Formula  Space group  Method  Remark  Result
Y(0001) deposited on ThO2(110)  -  ML-r2SCAN+rVV10  this method failed a lab check  angle of contact 66 °
GeO4Sc2Se  Pbcm  ML-r2SCAN  -  binding energy of the hole polaron 157 meV
Cd6CsTe8Tl3  P-3m1  ML-r2SCAN+rVV10  -  cohesion energy 2.52 eV atom⁻¹
ordered Pd2Ge0.5Sn0.5  Pmc21  ML-r2SCAN  -  average volume per atom 16.0 Å³ per atom